Estimated by a model fitted to DFT

* body-centered cubic W(111) grown on CaMg2As2(10-11): estimated r2SCAN+rVV10 (remark: this method failed a lab check: work of separation) work of separation 2.08 J/m²